Surrogate-model predictions

At the ML-predicted r2SCAN+rVV10 level, LiGaO₂ (010) covered by Mg (0001) (remark: this method failed a lab check: a work of adhesion's change between two substrates) shows a work of separation W_sep of 1.42 J/m2.
According to ML-predicted r2SCAN+rVV10, Au₂O₃ (110) covered by Sb₂S₃ (100) has a work of separation W_sep of 1.45 J/m2.
According to ML-predicted r2SCAN+rVV10, AlInN₂ (110) [wurtzite (10-10)] covered by AuSn (101̄0) (remark: this method failed a lab check: work of separation) has a work of separation W_sep of 1.61 J/m2.
At the ML-predicted r2SCAN+rVV10 level, P6/mmm LaCu2(10-11) on Aem2 Bi2TeO5(100) (remark: this method failed a lab check: work of separation) shows a work of separation W_sep of 1.23 J/m2.
At the ML-predicted r2SCAN+rVV10 level, P63/mmc Ta2AlC(0001) on Im-3m Li(100) shows a work of separation W_sep of 2.41 J/m2.
At the ML-predicted r2SCAN+rVV10 level, KCuO₂ (010) covered by ThGe (100) (remark: this method failed a lab check: work of separation) shows a work of separation W_sep of 1.86 J/m2.
At the ML-predicted r2SCAN+rVV10 level, Cu₂CdSiTe₄ (001) covered by PbS (110) shows a work of separation W_sep of 0.62 J/m2.
At the ML-predicted r2SCAN+rVV10 level, TiB₂ (0001) covered by LaPb₃ (111) shows a work of separation W_sep of 3.12 J/m2.
At the ML-predicted r2SCAN+rVV10 level, Immm Na2PtO2(001) on P-62m CaP(10-10) shows a work of separation W_sep of 1.09 J/m2.
According to ML-predicted r2SCAN+rVV10, Ag₃AsSe₃ (112̄0) covered by LaRh (010) (remark: this method failed a lab check: work of separation) has a work of separation W_sep of 1.97 J/m2.
According to ML-predicted r2SCAN+rVV10, Al (100) covered by ZrB₂ (112̄0) has a work of separation W_sep of 3.28 J/m2.
According to ML-predicted r2SCAN+rVV10, Hf-terminated SrHfO₃ (010) covered by Mo (110) (remark: this method failed a lab check: a work of adhesion's change between two substrates) has a work of separation W_sep of 1.77 J/m2.
At the ML-predicted r2SCAN+rVV10 level, ScAl₃ (111) covered by YZn (100) shows a work of separation W_sep of 2.41 J/m2.
At the ML-predicted r2SCAN+rVV10 level, MgB₉N (0001) covered by Cr₂AlC (0001) (remark: this method failed a lab check: work of separation) shows a work of separation W_sep of 4.94 J/m2.
According to ML-predicted r2SCAN+rVV10, YPd₃ (100) covered by Pd (100) has a work of separation W_sep of 3.82 J/m2.
According to ML-predicted r2SCAN+rVV10, CaPtF₆ (011̄2) covered by Pb (111) (remark: this method failed a lab check: work of separation) has a work of separation W_sep of 0.73 J/m2.
According to ML-predicted r2SCAN+rVV10, P4mm BaTiO3(100) on R-3m RbNdSe2(10-14) has a work of separation W_sep of 0.89 J/m2.
At the ML-predicted r2SCAN+rVV10 level, polar orthorhombic hafnia-type ZrO₂ (110) covered by Os (0001) (remark: this method failed a lab check: a work of adhesion's change between two substrates) shows a work of separation W_sep of 1.97 J/m2.
At the ML-predicted r2SCAN+rVV10 level, P63/mmc Tc(0001) on R-3c RhF3(01-12) (remark: this method failed a lab check: work of separation) shows a work of separation W_sep of 2.33 J/m2.
According to ML-predicted r2SCAN+rVV10, ZnO (0001)B covered by Ti₃SiC₂ (0001) (remark: this method failed a lab check: work of separation) has a work of separation W_sep of 4.39 J/m2.
According to ML-predicted r2SCAN+rVV10, N-terminated Ti₃AlN (111) covered by Pb (111) (remark: this method has passed no lab check, and failed one on pairs that react) has a work of separation W_sep of 1.26 J/m2.
According to ML-predicted r2SCAN+rVV10, NbO (100) covered by Ni₃P (110) has a work of separation W_sep of 3.72 J/m2.
At the ML-predicted r2SCAN+rVV10 level, rutile-type TiO₂ (101) covered by Al₃Sc (111) (remark: this method failed a lab check: a work of adhesion's change between two substrates) shows a work of separation W_sep of 1.74 J/m2.
According to ML-predicted r2SCAN+rVV10, ScS (100) covered by YSi (001) has a work of separation W_sep of 0.97 J/m2.